Estimated by a model fitted to DFT

| crystal | method | remark | work of separation W_sep [J m⁻²] |
|---|---|---|---|
| Ru (10-10) (P6_3/mmc)/SnF4 (001) (I4/mmm) junction | ML-r²SCAN+rVV10 | this method failed a lab check: work of separation | 0.72 |
| I4/mmm WSi2(101) on Fm-3m AcH2(111) | ML-r²SCAN+rVV10 | - | 1.81 |
| Zr2InN (0001) (P6_3/mmc)/Cu2GeTe3 (010) (Imm2) junction | ML-r²SCAN+rVV10 | - | 2.6 |
| Fm-3m CoSi2(111) on Immm Ti3B4(001) | ML-r²SCAN+rVV10 | - | 3.72 |
| Cr (110) (Im-3m)/Sb2Te2Se (0001) (R-3m) junction | ML-r²SCAN+rVV10 | this method failed a lab check: work of separation | 1.51 |
| Sc2C (10-10) (P-3m1)/TiO2 (110) (P4_2/mnm) junction | ML-r²SCAN+rVV10 | this method failed a lab check: work of separation | 2.54 |
| TmIn3 (100) (Pm-3m)/WS2 (0001) (P6_3/mmc) junction | ML-r²SCAN+rVV10 | this method failed a lab check: work of separation | 0.84 |
| Ti2O3 (01-12) (R-3c)/Sr3V2O8 (01-12) (R-3m) junction | ML-r²SCAN+rVV10 | this method failed a lab check: work of separation | 1.06 |
| Nb4O5 (201) (P4_2/nmc)/CuBS2 (101) (I-42d) junction | ML-r²SCAN+rVV10 | this method failed a lab check: work of separation | 1.16 |
| Rh (111) in contact with SrF2 (111) (fluorite type) | ML-r²SCAN+rVV10 | this method failed a lab check: a work of adhesion's change between two substrates | 0.64 |
| R-3 CaSnF6(01-12) on Imma MgB7(001) | ML-r²SCAN+rVV10 | - | 2.28 |
| W(110) on Sc-ended ScB2(11−21) (aluminium diboride structure) | ML-r²SCAN+rVV10 | this method has passed no lab check, and failed one on pairs that react | 2.86 |
| YSi2 (10-10) (P6/mmm)/Ag (111) (Fm-3m) junction | ML-r²SCAN+rVV10 | - | 1.76 |
| YCo5 (0001) (P6/mmm)/ZnTiO3 (0001) (R-3) junction | ML-r²SCAN+rVV10 | this method failed a lab check: work of separation | 2.08 |
| R-3m Y2C(0001) on Pm-3m Na3OCl(100) | ML-r²SCAN+rVV10 | this method failed a lab check: work of separation | 1.58 |
| NdCd (100) (Pm-3m)/W2C (010) (Pbcn) junction | ML-r²SCAN+rVV10 | - | 3.84 |
| AuSn (10-10) (P6_3/mmc)/Si3N4 (11-20) (P6_3/m) junction | ML-r²SCAN+rVV10 | this method failed a lab check: work of separation | 1.86 |
| YGe3 (001) (Cmcm)/LaMg2 (111) (Fd-3m) junction | ML-r²SCAN+rVV10 | - | 2.21 |
| Pnma TiSi(001) on Pm-3m Fe4N(110) | ML-r²SCAN+rVV10 | - | 3.46 |
| Pt2Si (100) (I4/mmm)/Bi2TeO6 (010) (Cmce) junction | ML-r²SCAN+rVV10 | this method failed a lab check: work of separation | 1.61 |
| I4/m Ti4O5(101) on P63/mmc Pt2Si3(0001) | ML-r²SCAN+rVV10 | - | 3.59 |
| TiN (100) (Fm-3m)/InSe (0001) (P-6m2) junction | ML-r²SCAN+rVV10 | this method failed a lab check: work of separation | 0.5 |
| Immm Ti3B4(001) on P2/c ScTaO4(010) | ML-r²SCAN+rVV10 | this method failed a lab check: work of separation | 1.72 |
| Sr(111) on LiTaO3(11−20) (lithium niobate structure) | ML-r²SCAN+rVV10 | this method failed a lab check: a work of adhesion's change between two substrates | 1.42 |
| Os(0001) on VN(110) (rock salt structure) | ML-r²SCAN+rVV10 | this method has passed no lab check, and failed one on pairs that react | 3.94 |
| BaI2 (100) (Pnma)/ZrO2 (110) (Fm-3m) junction | ML-r²SCAN+rVV10 | - | 0.43 |
| I4/mmm ZrH2(101) on P63/mmc Nb2AlC(0001) | ML-r²SCAN+rVV10 | - | 3.33 |
| Be (10-11) (P6_3/mmc)/TiAl (110) (P4/mmm) junction | ML-r²SCAN+rVV10 | - | 3.12 |
| Cu3TaSe4 (100) (P-43m)/FeP2 (101) (Pnnm) junction | ML-r²SCAN+rVV10 | - | 1.1 |
| CaCN2 (01-12) (R-3m)/KHgF3 (110) (Pm-3m) junction | ML-r²SCAN+rVV10 | - | 1.11 |
| PrOI (001) (P4/nmm)/BiSe2 (100) (C2/m) junction | ML-r²SCAN+rVV10 | - | 0.27 |
| Fd-3m ZrMo2(111) on P6/mmm ThNi2(0001) | ML-r²SCAN+rVV10 | - | 4.78 |